crystal	space group	case	method	result
Ba$_{7}$Ho$_{3}$Pd$_{2}$O$_{3}$	P3m1	-	ML-r²SCAN	DOS at E$_{F}$ with SOC 0.581 per eV per atom
Ti$_{3}$Mn$_{3}$CuNiSb$_{8}$	P6$_{3}$/mmc	-	ML-r²SCAN	plasma frequency along the direction where it is highest 3.17 eV
C$_{11}$H$_{10}$N$_{2}$O$_{4}$	P$\bar{1}$	-	ML-r²SCAN+rVV10 shifted to the HSE06 gap	direct absorption edge (α = 1 μm⁻¹) 3.46 eV
HfPd$_{4}$Al$_{3}$	R$\bar{3}$m	-	ML-r²SCAN	position of the reflectivity dip 440 nm
Ba$_{3}$CaGeO$_{6}$	R$\bar{3}$c	neutral V$_\text{O}$, O-rich conditions	ML-r²SCAN	change in total magnetic moment 0.00 Bohr magnetons
KRb3Na2As2Cl12	P21, no. 4	-	ML-r²SCAN+SOC	SOC-corrected r2SCAN band gap 3.36 eV
BaCuScSe$_{3}$	Cmcm	-	ML-GW (G0W0@r²SCAN)	estimated lowest direct energy gap with spin–orbit effects 1.72 eV
CaCl2	Pnna	(100) surface	ML-r²SCAN+rVV10	estimated band gap at the surface 5.70 eV
Mg$_{2}$TiSn	P4/mmm	-	ML-r²SCAN	bare Drude plasma energy 2.51 eV
Ca2Si5Bi	P-3m1	-	ML-r²SCAN	total density of states (TDOS) at E$_{F}$ 0.259 per eV per atom
BaSb$_{2}$O$_{4}$	P2$_{1}$	neutral V$_\text{Ba}$, Ba-rich conditions	ML-r²SCAN+U	change in total magnetic moment 0.46 Bohr magnetons
CsRb$_{3}$Au$_{6}$S$_{5}$	P31m	-	ML-r²SCAN+rVV10	hole effective mass in the ab plane 4.2 m_e
B34H32N2Se2	P-1	-	ML-r²SCAN+rVV10 shifted to the HSE06 gap	α at 589 nm (direct transitions only) 0.0 per μm
Mn$_{3}$Co$_{4}$Ge$_{8}$Ir$_{7}$	C2/m	-	ML-r²SCAN	worst-axis resistivity scaling figure of merit ρ$_{0}$ × λ 45.6 ×10⁻¹⁶ Ω m²
Cs2KIBr2	I4/mmm	-	ML-r²SCAN+rVV10 shifted to the HSE06 gap	Abbe no. 32.3
MnAg4	Immm	-	ML-r²SCAN	imaginary part of the dielectric function at 633 nm 9.1